Output of a DFT surrogate for possibly hypothetical materials (not first-principles results)

Within ML-HSE06, K3Sr2PdF10 (Pmmm) is found to have a predicted band gap E$_{g}$ of 2.9 eV.

Within ML-HSE06, Rb$_{2}$Ca$_{2}$AsP (P4mm, #99) is found to have a predicted band gap E$_{g}$ of 2.2 eV.